AcInO3 [P1, #1], (1-10)-oriented surface, from the bulk band edges by ML-r2SCAN meta-GGA → ionization potential 5.45 eV
TiNbTcSb [I-4m2] by ML-r2SCAN meta-GGA → predicted energy band gap 0.00 eV
amorphous SiO2-P2O5-HfO2 (23.3 mol% HfO2 and 22.7 mol% P2O5, balance SiO2) by ML-r2SCAN with HSE06's shift (remark: a learned potential made the glass; this method failed a lab check) → predicted Tauc band gap 6.59 eV
Y2NBr2Cl [C2/m, #12], at 300 kelvin by ML-r2SCAN+rVV10 → isotopically pure lattice thermal conductivity 3.9 W m-1 K-1
SrAu3Ga [I4mm, #107] by ML-r2SCAN meta-GGA → predicted energy band gap 0.00 eV
orthorhombic MoO3(100)/monoclinic TaSb2(001) junction, fit 4 by ML-r2SCAN+rVV10 (remark: this method failed a lab check) → work of separation (WoS) 2.26 J/m2
CdSe/Cd0.375Mg0.625Se heterojunction, strained to InAs (001) by ML-HSE06 + spin-orbit coupling (remark: this method failed a lab check) → CBO (Cd0.375Mg0.625Se relative to CdSe) 0.73 eV
Ag2InGe [Cmcm, #63] by ML-DFT (PBEsol) → modulus of elasticity in shear 18.8 GPa
stack with a mixed oxide of tungsten (75%) and actinium (25%) between amorphous SiO2 and amorphous HfO2 by ML-r2SCAN meta-GGA (remark: a learned potential made the glass; this method failed a lab check; the HfO2 is largely crystalline) → threshold-voltage change (ΔV_TH) -0.352 V
amorphous HfSiO4 covered by Ru3V by ML-r2SCAN meta-GGA (remark: a learned potential made the glass; this method failed a lab check) → effective workfunction Φ_eff 4.46 eV
amorphous Zr0.7Sn0.3O2/1L-WSe2 gate stack by ML-r2SCAN with hybrid band edges (remark: a learned potential made the glass; this method failed a lab check) → electron barrier height 0.21 eV
Ge2TeSe [Pmc2_1, #26], (140)-oriented surface by ML-r2SCAN meta-GGA → surface energy γ 0.18 J/m2
K(110) on Ga2O3(010) (β-gallia structure) by ML-r2SCAN+rVV10 (remark: this method failed a lab check) → interfacial cleavage energy 1.26 J/m2
yttrium [Im-3m, #229], neutral monovacancy, yttrium-rich environment by ML-r2SCAN meta-GGA → ΔE_f 1.57 eV
BeInAsTe [P-4m2] by ML-r2SCAN+rVV10 → m_h 0.36 m0
Sn2GeO6 [P2_12_12_1, #19] by ML-r2SCAN+D4 → ΔH_f -1.85 eV per atom
In0.125Ga0.875As/In0.6875Ga0.3125As0.5625Sb0.4375 heterojunction, strained to In0.275Al0.725As (001) by ML-HSE06 + spin-orbit coupling (remark: this method failed a lab check) → CBO (In0.6875Ga0.3125As0.5625Sb0.4375 relative to In0.125Ga0.875As) -0.02 eV
dysprosium(III) oxide [Pbcn, #60], (121)-oriented surface, from the bulk band edges by ML-HSE06 hybrid DFT (remark: 4f levels left out) → ionization potential 7.13 eV
trigonal SrZn2As2(10-11)/tetragonal Bi2OS2(001) junction by ML-r2SCAN+rVV10 (remark: this method failed a lab check) → work of separation (WoS) 0.56 J/m2
Y2HfCu4Ge4 [Immm], (112) surface by ML-r2SCAN meta-GGA → workfunction 4.18 eV
Rb2CeBr2Cl4 [P3, #143] by ML-r2SCAN+rVV10 → m_h 5.0 m0
LaOsO4 [P2_1/c, #14] by ML-HSE06 hybrid DFT → predicted energy band gap 2.12 eV
Ca2PbO3Br [P4/nmm, #129] by ML-r2SCAN+U+rVV10 → compression modulus 49.1 GPa
1L-SnS on a HfSiS electrode by ML-r2SCAN+rVV10 with HSE06 band edges (remark: this method failed a lab check) → n-SBH 1.60 eV
TiGePtO6 [P-1] by ML-r2SCAN meta-GGA → r2SCAN electronic dielectric constant 6.84
trigonal La2O2S(01-11) contacted by tetragonal V5Si3(100) by ML-r2SCAN+rVV10 with HSE06 band edges (remark: this method failed a lab check) → n-SBH 0.85 eV
ScCo/AlN(0001) interface by ML-r2SCAN with HSE06 band edges (remark: this method failed a lab check) → n-SBH 2.58 eV
YOs2SiC [Cmcm], (001) surface by ML-r2SCAN meta-GGA → workfunction 3.36 eV
Ni3Pd2AuSe8 [R3m, #160] by ML-r2SCAN meta-GGA → predicted energy band gap 0.00 eV
MgZnGa6Ni9 [P1, #1] by ML-r2SCAN meta-GGA → predicted energy band gap 0.00 eV
Sn solute in Ta at 800 K by ML-r2SCAN meta-GGA → grain-boundary segregation free energy ΔG_seg -0.43 eV
Pb2InPaS6 [P21/c] by ML-r2SCAN meta-GGA → electron band mass 11.4 m0